Machine-learning estimates, not calculations

## Cr(111) [Im-3m]/HfS<sub>2</sub>(0001) [P-3m1]
ML-r²SCAN+rVV10 results
remark: this method failed a lab check: work of separation
interfacial work of separation: 1.52 J/m2

## P42/mnm MoO2(100) on Pnma LaGaO3(110)
ML-r²SCAN+rVV10 results
remark: this method failed a lab check: work of separation
interfacial work of separation: 1.59 J/m2

## Pm-3m TmTl(110) on Cmcm CaAg(001)
ML-r²SCAN+rVV10 results
interfacial work of separation: 1.56 J/m2

## TbAs(100) [Fm-3m]/Hf(10-10) [P6<sub>3</sub>/mmc]
ML-r²SCAN+rVV10 results
interfacial work of separation: 2.43 J/m2

## Fd-3m LaRu2(110) on Ama2 Sr2GeSe4(100)
ML-r²SCAN+rVV10 results
remark: this method failed a lab check: work of separation
interfacial work of separation: 1.79 J/m2

## Cr(111) [Im-3m]/SrCl<sub>2</sub>(111) [Fm-3m]
ML-r²SCAN+rVV10 results
remark: this method failed a lab check: work of separation
interfacial work of separation: 0.57 J/m2

## La(111) on TiSi2(001) (C49 structure)
ML-r²SCAN+rVV10 results
remark: this method has passed no lab check, and failed one on pairs that react
interfacial work of separation: 2.61 J/m2

## F-43m NiMnSb(110) on I-42d CuGaS2(110)
ML-r²SCAN+rVV10 results
remark: this method failed a lab check: work of separation
interfacial work of separation: 1.12 J/m2

## V<sub>8</sub>N(100) [P4<sub>2</sub>/mnm]/NbN(100) [Fm-3m]
ML-r²SCAN+rVV10 results
interfacial work of separation: 3.96 J/m2

## ScSi(111) [Cmcm]/Os(10-11) [P6<sub>3</sub>/mmc]
ML-r²SCAN+rVV10 results
interfacial work of separation: 5.16 J/m2

## AgCl(100) [Fm-3m]/La<sub>2</sub>O<sub>2</sub>S(01-11) [P-3m1]
ML-r²SCAN+rVV10 results
interfacial work of separation: 0.91 J/m2

## Pnma Pt2Ge3(201) on P6222 TaGe2(10-10)
ML-r²SCAN+rVV10 results
interfacial work of separation: 2.6 J/m2